Properties predicted by machine learning for known or invented materials

Mg2Zn5Ga5Pd4Pt4 (Pm, monoclinic) by ML-r2SCAN => Debye temperature (Θ_D) 264 K
Na4H4O5As (P-1, triclinic) by ML-r2SCAN+rVV10 => Debye temperature (Θ_D) 413 K
YPtSn4 (Cmcm) by ML-r2SCAN => Debye temperature (Θ_D) 169 K
Ti3CuC (Pm-3m, cubic) by ML-r2SCAN => Debye temperature (Θ_D) 652 K
La4Cu3Ir2Rh3 (Cm, monoclinic) by ML-r2SCAN => Debye temperature (Θ_D) 216 K
Sc2MnGaN (I4/mmm, tetragonal) by ML-r2SCAN => Debye temperature (Θ_D) 534 K
Ba12Hf6MgSn5O36 (Pm) by ML-r2SCAN => Debye temperature (Θ_D) 474 K
Ca6MoRh (I4/mmm, tetragonal) by ML-r2SCAN => Debye temperature (Θ_D) 246 K